Estimated by a model fitted to DFT

- hcp Tl(10-11) grown on orthorhombic NiSi(001): ML-predicted r2SCAN+rVV10 work of separation W_sep 1.44 J/m^2
- hexagonal HfB2(11-20) grown on tetragonal CdGeAs2(110): ML-predicted r2SCAN+rVV10 (remark: this method failed a lab check: work of separation) work of separation W_sep 2.17 J/m^2
- hexagonal MoC(10-10) grown on cubic CdF2(110): ML-predicted r2SCAN+rVV10 (remark: this method failed a lab check: work of separation) work of separation W_sep 1.06 J/m^2
- cubic Mo3Si(100) grown on 4H-CdBr2(0001) [4H polytype]: ML-predicted r2SCAN+rVV10 (remark: this method failed a lab check: work of separation) work of separation W_sep 0.58 J/m^2
- orthorhombic Cu3Sn(001) grown on trigonal ZrSe2(0001): ML-predicted r2SCAN+rVV10 (remark: this method failed a lab check: work of separation) work of separation W_sep 0.45 J/m^2
- hexagonal LiPd(10-11) grown on L12 CuAu3(111): ML-predicted r2SCAN+rVV10 work of separation W_sep 2.64 J/m^2
- hexagonal AlN(10-10) grown on rhombohedral CuGaO2(01-12): ML-predicted r2SCAN+rVV10 work of separation W_sep 1.49 J/m^2
- hexagonal TiSe(10-10) grown on cubic LaAlO3(100): ML-predicted r2SCAN+rVV10 (remark: this method failed a lab check: work of separation) work of separation W_sep 1.37 J/m^2